Estimated by a model fitted to DFT

surrogate DFT (r2SCAN) run on θ-alumina (C2/m, No. 12), interstitial sulfur (Sᵢ) diffusion, q = +2 finished: migration barrier = 0.78 eV
ML-estimated DFT (r2SCAN) run on SiC (P63mc), Re migration by the vacancy mechanism, 4H, on Si's site, paired with a vacancy of Si, charge -1 finished: migration barrier = 4.02 eV
surrogate hybrid DFT (HSE06) run on HfO2 (Pca21), B on Hf's site next to C on Hf's site finished: Eb (positive if bound) for (B_Hf-C_Hf)•••• from B_Hf• + C_Hf••• = 1.37 eV
ML-hybrid DFT (HSE06) run on diamond cubic silicon, Ag_Si–Ag_Si pair finished: Eb (positive if bound) for (Ag_Si-Ag_Si)′ from Ag_Si′ + Ag_Si× = 1.82 eV
estimated hybrid DFT (HSE06) run on InGaZnO4 (P2/m), Ag on Ga's site next to a vacancy of O, an ordered alloy finished: Eb (positive if bound) for (Ag_Ga-V_O)•• from Ag_Ga× + V_O•• = 0.74 eV
surrogate DFT (r2SCAN) run on zinc-blende gallium antimonide (F4̄3m, No. 216), V_Ga-mediated Ge_Ga diffusion, q = +2 finished: migration barrier = 1.92 eV
ML-predicted hybrid DFT (HSE06) run on bixbyite In2O3 (Ia-3), Al on In's site next to interstitial H finished: Eb (positive if bound) for Fermi level at the host's own trapped hole's level = -0.07 eV
ML-predicted hybrid DFT (HSE06) run on low quartz (silica), Fᵢ–V_O pair finished: Eb (positive if bound) for (V_O-Fᵢ)′ from V_O× + Fᵢ′ = 0.49 eV
ML-DFT (r2SCAN) run on diamond-cubic carbon (Fd3̄m, No. 227), interstitial beryllium (Beᵢ) diffusion, q = 0 finished: migration barrier = 1.06 eV
ML-predicted hybrid DFT (HSE06) run on wurtzite aluminum nitride, Nᵢ–Hᵢ pair finished: Eb (positive if bound) for neutral pair from neutral constituents = 3.86 eV
estimated hybrid DFT (HSE06) run on beta-silicon nitride, Zr_Si–Ag_Si pair finished: Eb (positive if bound) for (Ag_Si-Zr_Si)′ from Ag_Si′ + Zr_Si× = 0.49 eV